Estimates from a network trained on simulations for possibly hypothetical materials

crystal  symmetry  functional  result
Mg3Al3B10O  R3m  ML-r2SCAN  formation energy -0.47 eV/atom
SrInCoC3  P4/nmm  ML-r²SCAN+rVV10  bulk modulus 101 GPa